Machine-learning estimates, not calculations

Task: estimate the ML-predicted r²SCAN result for Pd migration by the interstitial mechanism in SnO2 [P42/mnm] (rutile, charge +3).
Answer: migration barrier 0.98 eV

Q: What does ML-predicted HSE06 give for the Cu_i–N_i center in monoclinic hafnia [#14] (remark: shallow levels aren't counted)?
A: The (+/0) level's depth below the conduction band minimum is 3.16 eV.

Task: estimate the ML-HSE06 result for the Ge_Zr–Fe_i center in monoclinic zirconium dioxide [#14].
Answer: pairing energy (isolated defects minus complex) for Ge_Zr^{×} + Fe_i^{•} ⇌ (Ge_Zr-Fe_i)^{•} 0.63 eV

Task: estimate the surrogate HSE06 result for the Ta_Zr–Ti_Hf center in monoclinic HfZrO4 (HZO) [#7] (an ordered alloy) (remark: shallow levels aren't counted).
Answer: (2−/3−) level relative to the valence band maximum 5.38 eV

Q: What does surrogate r²SCAN give for diffusion of Zn-site Lu via Zn vacancies in wurtzite zinc oxide (q = -1)?
A: The migration barrier is 1.36 eV.

Task: estimate the surrogate HSE06 result for a Te-on-C substitution neighboring a vanadium-on-Si substitution in 4H-silicon carbide (remark: shallow levels aren't counted).
Answer: (0/−) level relative to the valence band maximum 2.98 eV

Q: What does ML-predicted r²SCAN give for P migration by the vacancy mechanism in ZnSe [F-43m] (zinc-blende, on Se's site, paired with a vacancy of Se, charge -1)?
A: The migration barrier is 2.28 eV.

Q: What does ML-HSE06 give for the V_Al–V_Al center in theta-aluminum oxide [#12] (remark: shallow levels aren't counted)?
A: The (5−/6−) level relative to the valence band maximum is 3.34 eV.

Task: estimate the ML-HSE06 result for Cd on Si's site next to F on O's site in ZrSiO4 [I41/amd] (remark: shallow levels aren't counted).
Answer: (−/3−) level's depth below the conduction band minimum 0.24 eV

Task: estimate the ML-HSE06 result for the Ge_Ga–Cu_i center in monoclinic gallium(III) oxide (remark: shallow levels aren't counted).
Answer: (3+/2+) level relative to the valence band maximum 1.46 eV

Q: What does ML-HSE06 give for the Ag_Si–Sn_Si center in diamond cubic silicon (remark: shallow levels aren't counted)?
A: The (0/−) level relative to the valence band maximum is 0.77 eV.

Q: What does ML-estimated HSE06 give for S migration by the interstitial mechanism in CdTe [F-43m] (zinc-blende, charge 0)?
A: The migration barrier is 0.64 eV.